Zr5Bi4 [P6_3/mcm]
functional: ML-r2SCAN
bulk elastic modulus: 98 GPa

amorphous Ga49Si40Ti11 oxide
functional: ML-r2SCAN
remark: a learned potential made the glass
formation energy: -2.7 eV atom⁻¹

(110) Mg3Bi4Sb2 surface [P-1]
functional: ML-r2SCAN+rVV10
surface energy per unit area: 0.4 J m-2

Na3Cu3AsSb2 [P-62m]
functional: ML-HSE06
predicted energy band gap: 0.0 eV